ML estimates for materials that may not exist (not simulated directly).

| Compound | Symmetry | Case | Functional | Result |
|---|---|---|---|---|
| Ga₄InAl₆Sb₁₁ | I4̄2d | - | ML-r2SCAN+rVV10 | average electron effective mass 0.185 m₀ |
| Hg₃Ag₂Cu₃V₈O₂₄ | P3m1 | V–Cu antisite pair, charge: 0 | ML-r2SCAN+U | formation energy of a close antisite pair 1.22 eV |